README: all listed values are machine-learned estimates of what the stated method would give and should not be cited as calculations or measurements. Some random noise has been added.

For a system consisting of Sb at a site normally held by Se and an interstitial W atom side by side in bulk 2H-WSe2, the ML-estimated HSE06 pair dissociation energy (energy needed to split the neutral pair into isolated neutral defects) is 1.4 eV.
Q: What is the ML-estimated HSE06 binding energy (separated minus paired, all defects neutral) for the 1NN complex of interstitial Cr with the Zr_Ti substitutional defect in TiO2 (P42/mnm)? A: 0.42 eV.
For the dopant-decorated vacancy Zn2V in Ge (Fd-3m) with the Fe interstitial attached, the ML-estimated HSE06 neutral-interstitial binding energy is 2.1 eV.
For the defect formed when a vacancy on the Ti sublattice captures a single Ru interstitial in rutile TiO2, we find the ML-estimated HSE06 binding energy (energy released when two neutral defects form a neutral pair) to be 7.21 eV.
For a monovacancy paired with Fe at an interstitial site at nearest-neighbour distance in germanium, ML-estimated HSE06 gives the neutral-state binding energy as 3.05 eV.
Checked the ML-estimated r2SCAN+rVV10 relaxed work of separation (impurity left on the energetically preferred surface) for the CuAu(101)-on-NaF(001) (rock salt structure) interface carrying N at 5.6 atoms per nm² (remark: this method failed a lab check: a work of adhesion's change between two substrates) and got 0.4 J/m².
Note on Mg(0001) in contact with MgO(001) (rock salt structure) across an interface containing O impurities at 9.3e14 cm⁻² (remark: not checked against measurements): work of separation (relaxed, with the impurity staying on whichever surface gives the lower energy) with ML-estimated r2SCAN is about 1.8 J/m2.
Applied to Li on a host lattice site adjacent to substitutional La in germanium, ML-estimated HSE06 gives the complex binding energy (sum of the two neutral formation energies minus that of the neutral pair) as 2.3 eV.
For a substitutional N atom at the interface of Ge(001) with an overlayer of TiSi2 (remark: an idealized interface), the segregation energy (best interface site versus semiconductor bulk, negative values favour pile-up) at the ML-estimated r2SCAN level of theory is -1.69 eV.
ML-estimated HSE06 predicts the binding energy (energy released when two neutral defects form a neutral pair) for SiGe, ordered as zinc blende (the real alloy is random) containing S on the Ge sublattice and a single S atom replacing Si as nearest neighbours to be 2.33 eV.
For the defect-pair binding energy of an extra W atom between lattice sites and the P_Ge substitutional defect on neighbouring sites in germanium (remark: all defects neutral), ML-estimated HSE06 yields about 0.62 eV.
Using ML-estimated r2SCAN, we find that the segregation energy for the Se-on-Si substitution at the interface between NiGe and Si(111) (remark: an idealized interface) is about -1.5 eV.
Result for a vacant site bordered by two C and one Be in substitutional positions in silicon, ML-estimated HSE06 level, vacancy-dopant cluster binding energy (amount by which the neutral cluster lies below all its isolated neutral parts): 2.4 eV.
ML-estimated r2SCAN work of adhesion (energy per area to part the interface into relaxed surfaces, leaving the impurity where the energy is lower) for Pd(111)/ZrO2(111) (baddeleyite structure) with 0.80 ML of Mn between film and substrate (remark: not checked against measurements): 1.6 J/m2.
The ML-estimated r2SCAN prediction for the relaxed separation work of the Ga(010)/NiSi2(110) (fluorite structure) interface after the addition of 5.9 O atoms per square nanometre (remark: not checked against measurements) is 1.0 J/m².
